Approximate values from a learned model for real and hypothetical materials (not simulated directly)

When HfTiIr [I4mm, tetragonal] is calculated with ML-GGA-PBEsol, the incompressibility is 185 GPa.
We ran ML-r²SCAN on the K impurity in Rh at T = 500 K and found that its grain boundary segregation free energy is -1.75 eV.
When Ba₂AlNbO₆ [P6₃/mmc, hexagonal] is calculated with ML-r²SCAN, the formation energy per atom is -3.23 eV/atom.
We ran ML-r²SCAN+rVV10 on Os(0001) in contact with Ti-ended orthorhombic perovskite-type CaTiO₃(010) (remark: this method failed a lab check) and found that its interfacial cleavage energy is 1.81 J m⁻².
When Yb on As's site in As2Se3 [C2/m] (in the growth that favours it most) is calculated with ML-r²SCAN+rVV10 with HSE06 band edges (remark: further charges may be stable), the formation energy for E_F in the middle of the band gap is 0.47 eV.
We ran ML-r²SCAN on CsScO₂(011̄2) [R32, rhombohedral] and found that its ionization potential is 3.50 eV.
We ran ML-r²SCAN+rVV10 on P4/mmm NbRu(101) on Pnnm RuSb2(010), fit 3 (remark: this method failed a lab check) and found that its work of separation (WoS) is 2.58 J m⁻².
We ran an ML model of a dielectric-dependent hybrid + SOC on β-Al0.75In0.5Ga0.75O3/β-AlIn0.5Ga0.5O3 on β-Ga2O3(010) (remark: this method failed a lab check) and found that its valence-band edge of β-Al₀.₇₅In₀.₅Ga₀.₇₅O₃ above that of β-AlIn₀.₅Ga₀.₅O₃ is 0.09 eV.
We ran ML-r²SCAN on a film of crystalline Zr₃HfN₄ on Al₂O₃ (remark: a learned potential made the glass; this method failed a lab check) and found that its effective gate work function φ_m,eff is 4.02 eV.
We ran ML-r²SCAN on Ca₂Pt₂Ge₃ [Cmcm, orthorhombic] and found that its incompressibility is 97 GPa.
We ran ML-DD-RSH-CAM on MgGa₂HfN₄ [Pc, monoclinic] and found that its estimated energy gap is 4.45 eV.
When Ta₂CrNi₁₂W₂O₂₄ [Pm, monoclinic] is calculated with ML-r²SCAN+U, the electron effective mass is 5.1 m₀.
When Er₅Si₃ on a Si(100) substrate, with Li segregated at the interface is calculated with ML-r²SCAN with HSE06 band edges (remark: this method failed a lab check; 4f levels left out), the n-type barrier height is 0.20 eV.
When HfTiO₄ [P2/c, monoclinic] is calculated with ML-r²SCAN (remark: without LO-TO splitting), the highest phonon wavenumber at q = 0 (without LO–TO splitting) is 796 1/cm.
We ran ML-r²SCAN+rVV10 with HSE06 band edges on TaN(101̄0) [P6̄2m] on an orthorhombic TlF(100) substrate (remark: this method failed a lab check) and found that its n-type barrier height is 0.40 eV.
We ran ML-HSE on Rb₆PbO₅ [I4mm, tetragonal] and found that its ion-clamped dielectric constant is 2.94.